| Crystal | Space group | Case | Theory | Remark | Result |
|---|---|---|---|---|---|
| Ni₆₄Ca₁₉Fe₁₄W₃ metallic glass | - | - | ML-r2SCAN | a learned potential made the glass | ΔE_form 0.05 eV per atom |
| intermetallic V₁₃Mo₂ | P1̄ | (11̄0)-oriented surface | ML-r2SCAN | - | γ_surf 2.71 J/m^2 |
| cadmium manganese titanium oxide (CdMnTiO₄) | Imma | (001)-oriented surface | ML-r2SCAN | - | γ_surf 0.89 J/m^2 |
| Ac2AuGe2 | P4/mbm | (110) surface | ML-PBEsol | - | workfunction 3.19 eV |
| InₓGa₁₋ₓAs (x = 0.5625)/In₀.₆₂₅Ga₀.₃₇₅As₀.₆₂₅P₀.₃₇₅ heterojunction (substrate: InP(001)) | - | - | ML-HSE06 + SOC | this method failed a lab check | conduction-band edge of In₀.₆₂₅Ga₀.₃₇₅As₀.₆₂₅P₀.₃₇₅ above that of In₀.₅₆₂₅Ga₀.₄₃₇₅As 0.14 eV |
| CsSrH₃F₆ | R3̄ | - | ML-HSE06 | - | predicted bandgap 9.44 eV |
| silver tantalate/lanthanum aluminate heterojunction (substrate: AgTaO₃(001)) | - | - | an ML model of a dielectric-dependent hybrid + SOC | this method failed a lab check | valence-band edge of AgTaO₃ above that of LaAlO₃ 0.57 eV |
| CdZnS2 | R3m | - | ML-r²SCAN+rVV10 | - | shear elastic modulus 22.8 GPa |